Estimates, from a fitted model

For each compound: ML-estimated band gap [eV]; ML-estimated average volume per atom [Å³/atom]; ML-estimated enthalpy of formation [eV/at.]
Cu2CdGe0.78Sn0.22Se4: 1.2 23.2 -0.41
NaInS0.45Se1.55: 2.6 23.8 -0.98
SbP0.05I0.95O: 2.2 26.3 -0.97
Cs3Sb1.81Bi0.19Cl9: 2.9 33.2 -1.59
Br3 P2 Sn4: 1.4 28.4 -0.55
Ca1 Ge1 P2: 1.8 22.4 -0.66
Co1 Ir1 Nd2 O6: 0.36 12.03 -2.46
Nd1.34Pr0.66Te3: 0.9 32.1 -1.69